Within ML-r2SCAN meta-GGA, Cu5Au6P in P2/m, no. 10 is found to have a formation energy with spin-orbit coupling of 0.01 eV/atom.
HgC4Se2H4Cl2 in C2/m, no. 12 was studied in ML-r2SCAN+rVV10, where its formation energy with spin-orbit coupling equals -0.16 eV/atom.